Estimated by a model fitted to DFT

molybdenite (MoS₂) in P6₃/mmc, boron–vacancy complex (B_{Mo}–V_{Mo}) / surrogate HSE06 / binding energy for neutral defects (> 0 is attractive): 1.61 eV
monoclinic HfO2 in P21/c, Cd on Hf's site next to Ti on Hf's site / ML-estimated HSE06 / binding energy for Cd_{Hf}[-2] + Ti_{Hf}[0] -> (Cd_{Hf}–Ti_{Hf})[-2] (> 0 is attractive): 0.29 eV
low quartz (SiO₂), germanium–niobium complex (Ge_{Si}–Nb_{Si}) / ML-predicted HSE06 / binding energy for Ge_{Si}[-1] + Nb_{Si}[-1] -> (Ge_{Si}–Nb_{Si})[-2] (> 0 is attractive): 0.03 eV
Si-I, antimony–selenium complex (Sb_{Si}–Se_{Si}) / ML-predicted HSE06 / binding energy for Fermi energy at mid-gap (> 0 is attractive): 0.32 eV
3C-SiC in F-43m, Br on C's site next to N on C's site / estimated HSE06 / binding energy for neutral defects (> 0 is attractive): 0.14 eV
wurtzite GaN in P6₃mc, phosphorus–strontium complex (P_{N}–Sr_{Ga}) / estimated HSE06 / binding energy for P_{N}[0] + Sr_{Ga}[-1] -> (P_{N}–Sr_{Ga})[-1] (> 0 is attractive): -0.47 eV
baddeleyite (ZrO₂), gallium substituting for zirconium adjacent to the vanadium interstitial / surrogate HSE06 / binding energy for Ga_{Zr}[-1] + vanadiumᵢ[0] -> (Ga_{Zr}–vanadiumᵢ)[-1] (> 0 is attractive): 0.68 eV
wurtzite AlN in P6₃mc, silver–silicon complex (Ag_{Al}–Si_{N}) / ML-HSE06 / binding energy for Ag_{Al}[0] + Si_{N}[+2] -> (Ag_{Al}–Si_{N})[+2] (> 0 is attractive): 4.5 eV
zinc-blende GaAs in F-43m, As on Ga's site next to interstitial F / ML-HSE06 / binding energy for Fermi energy at mid-gap (> 0 is attractive): 0.69 eV
anatase TiO2 in I41/amd, Ca on Ti's site next to Mg on Ti's site / ML-estimated HSE06 / binding energy for neutral defects (> 0 is attractive): 0.76 eV
alpha-Al₂O₃, tin–chromium complex (Sn_{Al}–Crᵢ) / surrogate HSE06 / binding energy for Sn_{Al}[-1] + Crᵢ[0] -> (Sn_{Al}–Crᵢ)[-1] (> 0 is attractive): 0.95 eV
cubic Y2O3 in Ia-3, Ge on Y's site next to In on Y's site / ML-predicted HSE06 / binding energy for Fermi energy at the conduction band edge (> 0 is attractive): -0.5 eV
bixbyite In₂O₃ in Ia-3, vacancy–potassium complex (V_{In}–Kᵢ) / ML-predicted HSE06 / binding energy for V_{In}[-3] + Kᵢ[+1] -> (V_{In}–Kᵢ)[-2] (> 0 is attractive): 2.41 eV
β-Si₃N₄, gallium–silicon complex (Ga_{Si}–Siᵢ) / estimated HSE06 / binding energy for neutral defects (> 0 is attractive): 3.85 eV
HfZrO₄ in Pc, tantalum–manganese complex (Ta_{Zr}–Mnᵢ), ordered alloy / ML-HSE06 / binding energy for neutral defects (> 0 is attractive): 0.84 eV
wurtzite ZnO in P63mc, C on O's site next to Li on Zn's site / ML-predicted HSE06 / binding energy for neutral defects (> 0 is attractive): 1.58 eV
GaSb-I, chlorine–sulfur complex (Cl_{Sb}–S_{Sb}) / estimated HSE06 / binding energy for Cl_{Sb}[+1] + S_{Sb}[+1] -> (Cl_{Sb}–S_{Sb})[+2] (> 0 is attractive): 0.17 eV
cubic diamond (C), phosphorus–potassium complex (P_{C}–Kᵢ) / estimated HSE06 / binding energy for Fermi energy at the conduction band edge (> 0 is attractive): 1.41 eV
β-Ga₂O₃ in C2/m, boron–hafnium complex (B_{Ga}–Hf_{Ga}) / ML-HSE06 / binding energy for neutral defects (> 0 is attractive): 0.19 eV
InGaZnO₄ in P2/m, oxygen–phosphorus complex (O_{In}–P_{O}), ordered alloy / ML-estimated HSE06 / binding energy for neutral defects (> 0 is attractive): 2.64 eV
c-BN, potassium–sodium complex (Kᵢ–Naᵢ) / ML-estimated HSE06 / binding energy for Fermi energy at the conduction band edge (> 0 is attractive): 0.97 eV
zinc-blende SiGe in F-43m, In on Si's site next to a vacancy of Si, an ordered alloy / estimated HSE06 / binding energy for In_{Si}[-1] + V_{Si}[+1] -> (In_{Si}–V_{Si})[0] (> 0 is attractive): 0.57 eV
zinc blende CdTe in F-43m, beryllium–vacancy complex (Be_{Cd}–V_{Te}) / estimated HSE06 / binding energy for Be_{Cd}[0] + V_{Te}[+2] -> (Be_{Cd}–V_{Te})[+2] (> 0 is attractive): 0.04 eV